Learned estimates of DFT results for possibly hypothetical materials:

Task: estimate the ML-r2SCAN+rVV10 result for amorphous Ta79Ag21 oxide (remark: a learned potential made the glass).
Answer: Young's modulus 87 GPa

Task: estimate the ML-r2SCAN+rVV10 result for amorphous In0.35Si0.08Se0.57 (remark: a learned potential made the glass).
Answer: Young's modulus 31.5 GPa

Q: What does ML-r2SCAN+rVV10 give for amorphous Ta0.79Zr0.11Ga0.1O2.345 (remark: a learned potential made the glass)?
A: The Young's modulus is 94 GPa.

Q: What does ML-r2SCAN+rVV10 give for amorphous Ta0.48Hf0.43Al0.09O2.195 (remark: a learned potential made the glass)?
A: The Young's modulus is 116 GPa.

Task: estimate the ML-r2SCAN+rVV10 result for amorphous Al0.68Si0.27Zr0.05O1.66 (remark: a learned potential made the glass).
Answer: Young's modulus 124 GPa

Task: estimate the ML-r2SCAN+rVV10 result for amorphous Al77Y14Hf9 oxynitride with 15% N (remark: a learned potential made the glass).
Answer: Young's modulus 152 GPa

Q: What does ML-r2SCAN+rVV10 give for amorphous Zn0.46Si0.22W0.19Ge0.13O1.73 (remark: a learned potential made the glass)?
A: The Young's modulus is 62 GPa.

Task: estimate the ML-r2SCAN+rVV10 result for amorphous W42Zn33Si25 oxide (remark: a learned potential made the glass).
Answer: Young's modulus 46.8 GPa

Q: What does ML-r2SCAN+rVV10 give for amorphous Ca56W44 oxide (remark: a learned potential made the glass)?
A: The Young's modulus is 50.5 GPa.

Task: estimate the ML-r2SCAN+rVV10 result for amorphous Si-H (8 at.% H, balance Si, mass density 2.239 g cm⁻³) (remark: a learned potential made the glass).
Answer: Young's modulus 106 GPa

Q: What does ML-r2SCAN meta-GGA give for Fe0.53Al0.22Ti0.06Si0.19 glass (remark: a learned potential made the glass; the modulus is about 15% above a fully relaxed glass's)?
A: The Young's modulus is 151 GPa.

Q: What does ML-r2SCAN+rVV10 give for amorphous Sr0.91Zr0.05Ba0.04O1.05 (remark: a learned potential made the glass)?
A: The Young's modulus is 51.7 GPa.